# Predictions of a model fitted to DFT for materials that may not exist (not first-principles results)

ML-r2SCAN gives CdSeO4 (I4_1/amd) a formation energy from the elements of -0.98 eV/atom.

ML-r2SCAN gives Rh2O2F3 (C2/c) a formation energy from the elements of -1.35 eV/atom.